# Learned estimates of DFT results for possibly hypothetical materials

When the (110) surface of La4ZnCr2Se8S4 [Imm2] is calculated with ML-r2SCAN, the surface energy is 0.47 J/m^2.